Every entry in this file is a machine-learned estimate of what the listed functional would return, not a calculated or measured result. Some random noise has been added.

ML-estimated hybrid DFT (HSE06) predicts the pairing energy (neutral defects, energy released on pairing) for B on Si's site next to Ga on Ge's site in zinc-blende SiGe (F-43m, an ordered alloy) to be about 0.1 eV.
Based on ML-estimated hybrid DFT (HSE06), the binding energy (positive if they attract) (between neutral defects) for the S-O pair (S(i)–O(Ge)) in zinc-blende Si0.5Ge0.5 (an ordered alloy) is estimated at 3.36 eV.
At the ML-estimated hybrid DFT (HSE06) level, the binding energy (neutral pair from neutral constituents, positive if bound) for interstitial F next to interstitial Zr in zinc-blende SiGe (F-43m, an ordered alloy) is about 1.5 eV.
At the ML-estimated hybrid DFT (HSE06) level, the total binding energy (fully separated minus clustered, neutral charge states throughout) for a monovacancy with one P and two Al substituted in its first shell in diamond-cubic Ge is 2.3 eV.
The ML-estimated hybrid DFT (HSE06) functional places the pairing energy (positive means attraction) for neutral pair from neutral constituents for the complex formed by a carbon substitutional and the scandium interstitial in diamond cubic elemental silicon (Fd-3m, No. 227) at 0.1 eV.
The table lists the ML-estimated hybrid DFT (HSE06) interstitial trapping energy (energy before capture minus energy after, neutral charge states throughout) for the complex formed when manganese at an interstitial site joins a complex of one vacancy and four Ga on adjoining lattice sites in diamond cubic elemental silicon as about 2.1 eV.
The table lists the ML-estimated hybrid DFT (HSE06) binding energy of the complex for neutral defects (isolated defects minus complex) for the Zr_Ge–Pt_i pair in zinc-blende Si0.5Ge0.5 (an ordered alloy) as about 3.02 eV.
Based on ML-estimated hybrid DFT (HSE06), the binding energy (positive if they attract) (between neutral defects) for a vacancy of Ge next to Sn on Si's site in zinc-blende SiGe (F-43m, an ordered alloy) is estimated at 0.8 eV.
What does ML-estimated hybrid DFT (HSE06) give for the binding energy for neutral pair from neutral constituents (positive if bound) of Hf on Si's site next to Sr on Si's site in diamond cubic Si (Fd-3m)? 2.8 eV.
We report the ML-estimated hybrid DFT (HSE06) binding energy (positive if they attract) (between neutral defects) for Ba on Si's site next to Br on Ge's site in zinc-blende SiGe (F-43m, an ordered alloy) as 4.0 eV.
When the defect in diamond cubic Si (Fd-3m) made by adding an extra tungsten atom between lattice sites to a vacancy whose nearest neighbours include three Al is treated with ML-estimated hybrid DFT (HSE06), the interstitial trapping energy (energy before capture minus energy after, neutral charge states throughout) is about 2.75 eV.
Applied to H on Si's site next to P on Ge's site in zinc-blende SiGe (F-43m, an ordered alloy), ML-estimated hybrid DFT (HSE06) gives the pairing energy (neutral pair from neutral constituents, positive means attraction) as 1.8 eV.
Evaluating the interstitial detachment energy (cost of moving the added interstitial far from the cluster, all species neutral) for interstitial copper added to a vacant site bordered by two Te in substitutional positions in diamond cubic Si with ML-estimated hybrid DFT (HSE06) gives 2.59 eV.
For the association energy (neutral defects, energy cost of separating the pair) of the W–W complex (WGe–WGe) in zincblende Si0.5Ge0.5 (No. 216, ordered alloy), ML-estimated hybrid DFT (HSE06) yields 0.9 eV.
ML-estimated hybrid DFT (HSE06) predicts the binding energy (positive if they attract) (between neutral defects) for a nearest-neighbor Mo_Si–Co_i pair in diamond cubic silicon to be 2.0 eV.
With ML-estimated hybrid DFT (HSE06), the interstitial-to-cluster binding energy for the fluorine interstitial trapped by a monovacancy with four C substituted in its first shell in diamond cubic Si (remark: all defects neutral) is 1.7 eV.
